compound  method  remark  shift in threshold voltage [V]
(Zr,Al)O_x-inserted amorphous SiO2/HfO2 (inserted cations: 75% Zr, 25% Al)  ML-r2SCAN  a learned potential made the glass; this method failed a lab check; the HfO2 is largely crystalline  -0.028